ML-HSE06 gives amorphous lanthanum silicon yttrium titanium oxide (La0.53Si0.29Y0.11Ti0.07O1.68) (remark: a learned potential made the glass) an estimated E_g including tail states of 5.13 eV. ML-r2SCAN gives amorphous Si20.8La7.3Ta6.6O58.2N7.2 (remark: a learned potential made the glass) an estimated E_g including tail states of 3.39 eV. ML-HSE06 predicts that amorphous Al18Si13La7.3O56.7N4.9 (remark: a learned potential made the glass) has an estimated E_g including tail states of 4.81 eV. ML-HSE06 gives amorphous Ge30Ga13Si5Se52 (remark: a learned potential made the glass) an estimated bandgap without tail states of 2.05 eV. ML-r2SCAN predicts that amorphous silicon aluminum titanium oxide (Si0.69Al0.27Ti0.04O1.865) (remark: a learned potential made the glass) has an estimated E_g including tail states of 3.53 eV. ML-r2SCAN gives amorphous silicon magnesium aluminum yttrium oxide (Si0.38Mg0.31Al0.25Y0.06O1.535) (remark: a learned potential made the glass) an estimated E_g including tail states of 4.32 eV. ML-r2SCAN gives amorphous Al49La24Mg23Si4 oxide (remark: a learned potential made the glass) an estimated E_g including tail states of 4.03 eV. ML-r²SCAN+D3 gives amorphous As25Al17Se47S11 (remark: a learned potential made the glass) an estimated bandgap without tail states of 1.80 eV. ML-r2SCAN predicts that amorphous aluminum titanium scandium oxide (Al0.4Ti0.32Sc0.28O1.66) (remark: a learned potential made the glass) has an estimated E_g including tail states of 3.21 eV. ML-HSE06 gives amorphous Si-Se-As (30 at.% Se and 28 at.% As, balance Si) (remark: a learned potential made the glass) an estimated bandgap without tail states of 2.17 eV. ML-r2SCAN predicts that amorphous Sb88La8Sc4 oxide (remark: a learned potential made the glass) has an estimated E_g including tail states of 2.49 eV. ML-HSE06 gives amorphous Te72Ti26Mg2 oxide (remark: a learned potential made the glass) an estimated E_g including tail states of 3.38 eV.